{"compound": "Sc₆CoP₂", "space_group": "P-62m, hexagonal", "method": "ML-r2SCAN", "resistivity–mean free path product along the best axis [×10⁻¹⁶ Ω m²]": 17.2}